Predictions of a model fitted to DFT for possibly hypothetical materials (not first-principles results):

When PdIr2Cu2MgS8 (P4mm, no. 99) is calculated with ML-DFT (PBEsol), the shear modulus of elasticity is 36.8 GPa.
We ran ML-r2SCAN+U on Sr3Fe3As4O16 (Pm-3, no. 200) and found that its shear modulus of elasticity is 43.2 GPa.
We ran ML-r2SCAN, quasi-harmonic to first order on SnCdBa3As14N2 (P21/m, no. 11) and found that its r2SCAN-calculated average linear thermal expansivity at T = 300 K is 12.9 10⁻⁶/K.
We ran ML-RPBE on a (0001) slab of TaRu3 intermetallic (P-6m2, no. 187) and found that its RPBE adsorption energy of H is -0.57 eV.
When inverse perovskite InEr3N is calculated with ML-DFT (r2SCAN), the mean linear CTE at 300 K is 8.7 10⁻⁶/K.
When the (11-23) surface of Zr2GaAl3 (R-3m) is calculated with ML-DFT (r2SCAN), the electron work function is 4.05 eV.
We ran ML-DFT (LDA) on the hafnium titanium tantalum nitride HfTi2TaN4 (C2/m, no. 12) and found that its estimated E_gap is 0.00 eV.
When a TiN(100) contact to 1L-HfSe2 is calculated with ML-r2SCAN+rVV10 with HSE06 band edges (remark: this method failed a lab check), the Schottky barrier height for electrons is 0.14 eV.
We ran ML-DFT (r2SCAN) on a (10-12) slab of Sc3NiIn intermetallic (P63/mmc, no. 194) and found that its energy of adsorption of NH3 (r²SCAN meta-GGA) is -1.18 eV.
When Ca7LaAl2 intermetallic (C2/m, no. 12) is calculated with ML-DFT (r2SCAN), the bulk modulus B is 23.8 GPa.
We ran ML-r2SCAN with HSE06 band edges on the LaC2/Si(100) contact, with interfacial B (remark: this method failed a lab check) and found that its Schottky barrier height for electrons is 0.38 eV.
When amorphous arsenic-boron-nitrogen-hydrogen (45 at.% As, 12 at.% B, 28 at.% N and 15 at.% H, density 2.479 g/cm³) is calculated with ML-r2SCAN+rVV10 (remark: a learned potential made the glass), the per-atom formation energy is -0.23 eV atom⁻¹.
We ran ML-r2SCAN+rVV10 on a Td-MoTe2 contact to 1L-ZrS2 and found that its work of adhesion W_adh for rigid separation is 0.27 J m-2.
When a native Ta interstitial (Ta_i) in magnesium tantalum oxide Mg2Ta2O7 (C2/m, no. 12) is calculated with ML-DD-RSH-CAM (remark: further charges may be stable), the donor level (0/+1) above Ev is 5.92 eV.
When the LuSi/GaAs(100) contact is calculated with ML-r2SCAN with HSE06 band edges (remark: this method failed a lab check), the Schottky barrier height for electrons is 0.36 eV.
When I4/mcm TiSb2(112) on F-43m BP(110) is calculated with ML-r2SCAN+rVV10 (remark: this method failed a lab check), the interfacial work of separation is 1.56 J m-2.
When an a-Sc0.7La0.3O1.5/Ge stack is calculated with ML-r2SCAN with hybrid band edges (remark: a learned potential made the glass; this method failed a lab check), the conduction band offset (CBO, Sc0.7La0.3O1.5 relative to Ge) is 2.76 eV.
We ran ML-r2SCAN with HSE06's shift on amorphous germanium-boron-tellurium-sulfur (13 at.% Ge, 10 at.% B, 8 at.% Te and 69 at.% S) (remark: a learned potential made the glass; this method failed a lab check) and found that its estimated optical gap E_opt from Tauc extrapolation is 1.84 eV.
We ran ML-DD-RSH-CAM on a Li-on-Ca substitution (LiCa) in calcium titanium oxide Ca2TiO4 (Pnma, no. 62) (remark: further charges may be stable) and found that its acceptor level (-1/0) above Ev is 2.43 eV.
When the InGaP (In fraction 0.5)/AlGaAs (Al fraction 0.5) interface, strained to AlP (001) is calculated with ML-HSE06 with spin–orbit coupling (remark: this method failed a lab check), the conduction band offset Ec(Al0.5Ga0.5As) − Ec(In0.5Ga0.5P) is -0.05 eV.
We ran an ML model of the study of adsorption in HSE06 (starting from r2SCAN+rVV10's structures) on a (-111) slab of sodium barium copper oxide NaBa2CuO4 (P-1, no. 2) and found that its H adsorption energy (HSE06) is -2.16 eV.
We ran ML-r2SCAN with HSE06 band edges on Al vacancy in BiMg2AlTe2 (P3m1) (in the growth that favours it most) (remark: further charges may be stable) and found that its formation energy with the Fermi level at midgap is 2.16 eV.
When the vanadium silver arsenide VAg5As4 (P4/mmm, no. 123) is calculated with ML-DFT (r2SCAN), the ΔEf is 0.06 eV atom⁻¹.
We ran ML-r2SCAN+rVV10 on C6H8I4Ge4Pb (C2/c, no. 15) and found that its hole mass is 1.11 m0.